Surrogate-model predictions

ML-r2SCAN gives mobile interstitial B in charge state +1 in LiTaO3 (rhombohedral) a rate-limiting migration barrier of 1.2 eV.

ML-HSE06 gives the Re_Si-V_Si pair with charge +2 in silicon a migration enthalpy of 2.13 eV.